Machine-learning estimates, not calculations

ML-estimated HSE06 predicts that silicon incorporated on the tin sublattice adjacent to an interstitial manganese atom (Si_{Sn}–Mn_{i}) in rutile stannic oxide (remark: shallow levels aren't counted) has a charge-state transition level (3+/4+) referenced to the VBM of 0.58 eV.
surrogate HSE06 predicts that boron incorporated on the calcium sublattice adjacent to strontium incorporated on the calcium sublattice (B_{Ca}–Sr_{Ca}) in calcium fluoride (CaF2) [Fm-3m, No. 225] (remark: shallow levels aren't counted) has a charge-state transition level (3-/2-) referenced to the VBM of 9.42 eV.
ML-HSE06 gives fluorine incorporated on the oxygen sublattice adjacent to an interstitial carbon atom (F_{O}–C_{i}) in beta-gallium(III) oxide (remark: shallow levels aren't counted) a charge-state transition level (1-/1+) referenced to the VBM of 4.14 eV.
ML-estimated HSE06 gives carbon incorporated on the boron sublattice adjacent to nickel incorporated on the boron sublattice (C_{B}–Ni_{B}) in c-boron nitride (remark: shallow levels aren't counted) a charge-state transition level (1-/0) referenced to the VBM of 4.02 eV.
surrogate HSE06 gives molybdenum incorporated on the indium sublattice adjacent to sulfur incorporated on the oxygen sublattice (Mo_{In}–S_{O}) in c-indium(III) oxide (remark: shallow levels aren't counted) a charge-state transition level (3+/5+) referenced to the VBM of 0.69 eV.
ML-predicted HSE06 predicts that antisite nitrogen on the silicon sublattice adjacent to niobium incorporated on the silicon sublattice (N_{Si}–Nb_{Si}) in β-silicon nitride (remark: shallow levels aren't counted) has a charge-state transition level (2-/1-) referenced to the VBM of 3.39 eV.
estimated HSE06 predicts that an interstitial copper atom adjacent to an interstitial manganese atom (Cu_{i}–Mn_{i}) in carbon (C) [Fd-3m, No. 227] (remark: shallow levels aren't counted) has a charge-state transition level (2+/3+) referenced to the VBM of 0.36 eV.
estimated HSE06 gives an interstitial sodium atom adjacent to an interstitial nickel atom (Na_{i}–Ni_{i}) in monoclinic hafnia (remark: shallow levels aren't counted) a charge-state transition level (1-/0) referenced to the VBM of 5.09 eV.
surrogate HSE06 predicts that an interstitial fluorine atom adjacent to a hafnium interstitial (F_{i}–Hf_{i}) in ordered Hf0.5Zr0.5O2 [Pc, No. 7] (ordered alloy) (remark: shallow levels aren't counted) has a charge-state transition level (0/1+) referenced to the VBM of 4.6 eV.
estimated HSE06 predicts that Al on Zr's site next to P on O's site in monoclinic ZrO2 [P21/c] (remark: shallow levels aren't counted) has a charge-state transition level (6+/7+) referenced to the VBM of 0.15 eV.
estimated HSE06 gives Ge on Ti's site next to In on Ti's site in rutile TiO2 [P42/mnm] (remark: shallow levels aren't counted) a charge-state transition level (0/1+) referenced to the VBM of 0.32 eV.
estimated HSE06 gives molybdenum incorporated on the gallium sublattice adjacent to tin incorporated on the gallium sublattice (Mo_{Ga}–Sn_{Ga}) in gallium(III) nitride (GaN) (remark: shallow levels aren't counted) a charge-state transition level (2+/3+) referenced to the VBM of 1.05 eV.